Estimates, from a fitted model

Actually the ML-estimated volume per atom of Nd2Te5O13 is 15.3 Å³.
Actually the ML-estimated volume per atom of CsAsSeO2 is 26 Å³.